Neural-network predictions (not simulated directly).

Zn₆Rh₅Cu [Cmmm] was studied in ML-DFT (r2SCAN), where its max. plasma freq. equals 5.53 eV.
YLuAg₂Ge₂ [P3m1] was studied in ML-DFT (r2SCAN), where its max. plasma freq. equals 1.87 eV.
Within ML-DFT (r2SCAN), Mg₂Ti₃ [P4/nmm] is found to have a max. plasma freq. of 3.46 eV.
Within ML-DFT (r2SCAN), Ca2Pd5Pt5 [Pmmm] is found to have a max. plasma freq. of 5.32 eV.
AgSn₂P₃ [Cc] was studied in ML-r2SCAN+rVV10, where its max. plasma freq. equals 0.63 eV.
SmPd₂Sn [Pnma] was studied in ML-DFT (r2SCAN), where its max. plasma freq. equals 2.62 eV.
Within ML-DFT (r2SCAN), RuIrPdPt [P4mm] is found to have a max. plasma freq. of 7.42 eV.
Within ML-DFT (r2SCAN), Ta₄₄PdB₉₀ [C2/m] is found to have a max. plasma freq. of 4.83 eV.
La3Al2Sn2 [Immm] was studied in ML-DFT (r2SCAN), where its max. plasma freq. equals 3.10 eV.
MnCo₆Ge₆ [P6/mmm] was studied in ML-DFT (r2SCAN), where its max. plasma freq. equals 5.22 eV.
Within ML-DFT (r2SCAN), Sr4Cu3SnGe5Pt3 [Cmmm] is found to have a max. plasma freq. of 4.75 eV.
Within ML-DFT (r2SCAN), Y₄PtGa₃ [P4/mmm] is found to have a max. plasma freq. of 3.92 eV.
NiMoAs₆ [C2/m] was studied in ML-DFT (r2SCAN), where its max. plasma freq. equals 1.66 eV.
MnCuZnP₂ [C2/m] was studied in ML-r2SCAN+rVV10, where its max. plasma freq. equals 3.15 eV.
Y2Ni4InLa3 [P-4m2] was studied in ML-DFT (r2SCAN), where its max. plasma freq. equals 3.31 eV.
Within ML-DFT (r2SCAN), SrRh2Gd11 [I4/mcm] is found to have a max. plasma freq. of 1.70 eV.
SbZr6S12 [C2/m] was studied in ML-DFT (r2SCAN), where its max. plasma freq. equals 2.41 eV.
Zr2TiCo3SiGe2 [P2/m] was studied in ML-DFT (r2SCAN), where its max. plasma freq. equals 2.36 eV.
TiNiSb₂ [P4mm] was studied in ML-DFT (r2SCAN), where its max. plasma freq. equals 4.29 eV.
MgZr₂Ni₂ [I4mm] was studied in ML-DFT (r2SCAN), where its max. plasma freq. equals 3.36 eV.
Within ML-DFT (r2SCAN), La₃Rh₄Pt₂ [C2/m] is found to have a max. plasma freq. of 3.05 eV.
Within ML-DFT (r2SCAN), HfCu₅Si₆Ni₂W₃ [P3m1] is found to have a max. plasma freq. of 2.83 eV.
Within ML-DFT (r2SCAN), YPt₂Ag₁₀ [Fmmm] is found to have a max. plasma freq. of 5.31 eV.
Al₄Sb₃ [C2/m] was studied in ML-DFT (r2SCAN), where its max. plasma freq. equals 5.09 eV.
ScAg₃Zn [I4mm] was studied in ML-DFT (r2SCAN), where its max. plasma freq. equals 5.03 eV.
Within ML-DFT (r2SCAN), YAlGa₂Ag₄Pd₇ [Pnma] is found to have a max. plasma freq. of 4.89 eV.
Within ML-DFT (r2SCAN), Ta₁₂Pd₃Ir [Pmmm] is found to have a max. plasma freq. of 2.87 eV.
Within ML-DFT (r2SCAN), Ti₇Mn [P-6m2] is found to have a max. plasma freq. of 2.76 eV.
LaVOSe2 [C2/m] was studied in ML-DFT (r2SCAN), where its max. plasma freq. equals 0.56 eV.
Ag4PtAu [P4/mmm] was studied in ML-DFT (r2SCAN), where its max. plasma freq. equals 7.50 eV.
Sc₃BZn [Cmcm] was studied in ML-DFT (r2SCAN), where its max. plasma freq. equals 3.08 eV.
Ba2CuPt3 [R-3m] was studied in ML-DFT (r2SCAN), where its max. plasma freq. equals 3.94 eV.